crystal	space group	system	method	remark	result
bilayer VS2Cl2	-	-	ML-r²SCAN+rVV10	this method failed a lab check	work of adhesion (Wad) 0.22 J/m²
tetragonal Sn4 Y5 Zn1	P4/mmm, No. 123	-	ML-r2SCAN meta-GGA	-	rigidity modulus 29 GPa
monoclinic (NH4)2Pt(C2O4)2·2H2O	P21/c, No. 14	-	ML-r²SCAN+rVV10	-	rigidity modulus 11 GPa
SrPdZn6	P4/mmm	(101) surface	ML-r2SCAN meta-GGA	-	surface energy 1.0 J/m²